# ML estimates

At the ML-r2SCAN meta-GGA level, Ca3LaZn2Sb2Au12 (P3m1) shows a figure of merit ρλ along the optimal transport axis of 20 ×10⁻¹⁶ Ω m².

According to ML-r2SCAN meta-GGA, YCo$_2$Ga$_{10}$ (R3m) has a L* value of 82.